Estimates for ideal, clean interfaces

1. monoclinic MoO2(10-1) on a rhombohedral AgScO2(0001) substrate: ML-r2SCAN+rVV10 (remark: this method failed a lab check: work of separation) ideal work of separation 0.99 J/m²
2. hexagonal Cd(10-10) on a trigonal SrMg2Bi2(10-11) substrate: ML-r2SCAN+rVV10 (remark: this method failed a lab check: work of separation) ideal work of separation 0.72 J/m²